RbH(100) with a CaSnF6(01-12) overlayer
functional: ML-r2SCAN+rVV10 with HSE06 band edges
valence band offset ΔEv (positive if lower in RbH): -6.39 eV

W(110) on calcium hexaboride-structured YB6(111)
functional: ML-r2SCAN+rVV10
remark: this method failed a lab check
ideal work of separation (W_sep): 3.49 J/m^2

Cs2S5 (space group C2/m)
functional: ML-r2SCAN and r2SCAN+rVV10
ε∞: 3.95

amorphous Ti51Sb10Si5Se34
functional: ML-r2SCAN+rVV10
remark: a learned potential made the glass
density (d): 4.98 g/cm³

Tm10Co3Si7C(211) (space group I4122, #98)
functional: ML-r²SCAN
E_surf: 1.53 J/m^2

PbS(110) with a BiScO3(010) overlayer
functional: ML-r2SCAN+rVV10 with HSE06 band edges
valence band offset ΔEv (positive if lower in PbS): -2.36 eV

SrH2(001) with a KO(111) overlayer, lattice match 2
functional: ML-r2SCAN+rVV10 with HSE06 band edges
valence band offset ΔEv (positive if lower in SrH2): 0.36 eV

NRhAu2 (space group Pmc21)
functional: ML-r²SCAN
intraband plasma frequency: 3.77 eV

amorphous Hf12.6Al10.2Ti8.1Zr4.2O65
functional: ML-r²SCAN
remark: a learned potential made the glass
static relative permittivity: 18.3

Ni5Zn2Co (space group I4/mmm)
functional: ML-r²SCAN
intraband plasma frequency: 4.92 eV

rubidium tungstate (Rb2WO4) (space group Pnma, #62), (103) slab, from the bulk band edges
functional: ML-r²SCAN
IP: 6.91 eV

Ba8Ni2Ag (space group P2, #3)
functional: ML-r²SCAN
rigidity modulus: 5.5 GPa